# Properties predicted by machine learning for possibly hypothetical materials (not calculations)

zirconium vanadate in #205, neutral vacancy on the vanadium sublattice (v_V), in the vanadium-rich limit | ML-r2SCAN | defect formation energy: 12.40 eV